Estimates from a network trained on simulations for real and hypothetical materials (not calculations):

ML-r2SCAN run on La2 O5 Zn2 (space group P-1) finished: predicted band gap = 2.78 eV
ML-r2SCAN run on As1 C1 Na3 O7 Sr1 (space group P21) (remark: without LO-TO splitting) finished: highest zone-center phonon frequency = 1390 cm⁻¹
ML-r2SCAN run on Br6 Cl4 Sn5 (space group P-1) finished: hole mass = 2.09 m_e
ML-r2SCAN+rVV10 with HSE06 band edges run on cubic aluminum(111) deposited on hexagonal silver aluminate (10-10) (remark: this method failed a lab check) finished: electron barrier = 0.78 eV
ML-r2SCAN with HSE06's shift run on glassy Ta14.9Sr9.2Hf6.4Zr3.4O66.1 (remark: a learned potential made the glass; this method failed a lab check) finished: predicted Tauc gap = 5.04 eV
ML-r2SCAN+rVV10 run on Ac1 Cl6 Cs2 Li1 (space group C2/m) finished: hole mass = 3.09 m_e
ML-r2SCAN run on Y7Zn12Co7Ni7Pt4 (space group F-43m) finished: formation energy = -0.41 eV per atom
ML-r2SCAN run on Hf2 O7 Zn3 (space group Cmc21), (100)-oriented surface finished: ionization potential = 6.43 eV
ML-r2SCAN+rVV10 run on Im-3m Cr(100) on Fm-3m BaTe(100) (remark: this method failed a lab check) finished: work of separation = 0.83 J/m²
ML-r2SCAN run on glassy Y21.5Zr11.6Ta3.3O63.6 (remark: a learned potential made the glass) finished: static dielectric constant = 20.8
ML-r2SCAN+rVV10 with HSE06 band edges run on tantalum nitride (100)/single-layer WSSe (S side down) contact (remark: this method failed a lab check) finished: electron barrier = 0.42 eV
ML-r2SCAN run on glassy zirconium-nickel-nitrogen (60 at.% Zr, 11 at.% Ni and 29 at.% N) (remark: a learned potential made the glass; the modulus is about 15% above a fully relaxed glass's) finished: Young's modulus = 140 GPa
an ML model of a learned potential run on amorphous Si53Al26Sr21 oxide finished: density = 2.88 g/cm³
ML-HSE06 run on AgSn(HCO2)3 (space group P63/m) finished: predicted band gap = 4.29 eV
ML-r2SCAN and r2SCAN+rVV10 run on Mg1 Se5 Si2 (space group C2221) finished: electronic permittivity = 5.31
ML-r2SCAN+rVV10 with HSE06 band edges run on As7 In8 P1 (space group F-43m), Sn_{In} defect, optimal growth conditions for forming the defect (remark: further charges may be stable) finished: formation energy with Fermi level in mid gap = -0.31 eV
ML-r2SCAN run on pentatantalum trisilicide contact on aluminum antimonide (110) finished: interface energy = 1.47 J/m²
ML-r2SCAN run on TiV/a-HfO2 gate stack, interfacial oxygen 7 nm⁻² (remark: a learned potential made the glass; this method failed a lab check) finished: effective work function = 3.66 eV
ML-r2SCAN run on Al2 Ga3 Pt1 (space group Cmmm) finished: plasma frequency = 6.09 eV
ML-r2SCAN run on Mg2 Na3 O6 Os1 (space group C2/m), (100)-oriented surface finished: surface energy = 1.05 J/m²
ML-HSE06 run on Nd2 S2 Te1 (space group P-3m1) (remark: 4f levels left out) finished: predicted band gap = 2.29 eV
ML-r2SCAN run on Pd2 Sn2 V1 Y1 (space group F-43m) finished: mean electron effective mass = 1.22 electron masses
ML-r2SCAN run on amorphous SiO2/HfO2 interface modified by an oxide layer of 75 at.% Pb and 25 at.% Sn on a cation basis (remark: a learned potential made the glass; this method failed a lab check; the HfO2 is largely crystalline) finished: threshold shift = -0.720 V
ML-HSE06 on a learned potential's paths run on Al1 In1 P2 (space group P-4m2), migration of the indium interstitial, ion charge: 3, path: the easiest finished: migration barrier = 0.99 eV